Machine-learning estimates, not calculations

{"compound": "crystalline InGaZnO4, with Ga and Zn ordered in rows", "system": "Sn_In-Te_O pair", "method": "surrogate HSE06", "pair binding energy (Sn_In(+1) + Te_O(+4) → Sn_In–Te_O(+5)) [eV]": -1.42}
{"compound": "ZrO2", "space_group": "P42/nmc", "system": "diffusing Zn interstitials carrying total charge 0, tetragonal", "method": "ML-estimated HSE06", "migration energy [eV]": 1.27}
{"compound": "4H-SiC", "system": "Mn interstitial with charge +2", "method": "estimated r2SCAN", "kinetic barrier to long-range diffusion [eV]": 2.9}
{"compound": "monoclinic HfO2", "space_group": "P21/c", "system": "manganese atom occupying a hafnium site next to yttrium substituting for hafnium", "method": "surrogate HSE06", "remark": "shallow levels aren't counted", "+1/0 thermodynamic level (from VBM) [eV]": 0.72}
{"compound": "wurtzite GaN", "system": "complex of a single Cl interstitial and F at a site normally held by N at nearest-neighbour separation", "method": "ML-estimated HSE06", "remark": "shallow levels aren't counted", "thermodynamic +3/+1 level above the valence band [eV]": 0.8}
{"compound": "bixbyite In2O3", "system": "extra, interstitial Be atom next to a F_i interstitial", "method": "ML-predicted HSE06", "binding energy (positive if they attract) (Be_i(+2) + F_i(-1) → Be_i–F_i(+1)) [eV]": 1.24}
{"compound": "quartz (SiO2)", "space_group": "P3221", "system": "1NN complex of one Li atom in an interstitial position with one F atom in an interstitial position", "method": "ML-predicted HSE06", "remark": "shallow levels aren't counted", "position of the +1/0 level above the VBM [eV]": 0.77}
{"compound": "rutile GeO2", "system": "Y in place of one Ge atom beside Mg on the Ge site", "method": "estimated HSE06", "binding energy (positive if they attract) (Fermi level at the conduction band's bottom) [eV]": -0.79}
{"compound": "ZB InP", "system": "P_In-Fe_i pair", "method": "surrogate HSE06", "complex binding energy, P_In(+2) + Fe_i(0) → P_In–Fe_i(+2) [eV]": 0.49}
{"compound": "HfSiO4", "system": "Ta interstitial with charge +1, zircon-type", "method": "surrogate HSE06", "kinetic barrier to long-range diffusion [eV]": 0.73}
{"compound": "zinc-blende GaAs", "system": "Be_i-O_i pair", "method": "surrogate HSE06", "binding energy (positive if they attract) (between neutral defects) [eV]": 0.48}
{"compound": "HfZrO4", "space_group": "Pc", "system": "Al_Hf-Ta_Zr complex, an ordered alloy", "method": "ML-HSE06", "binding energy of the -5 complex [eV]": -0.22}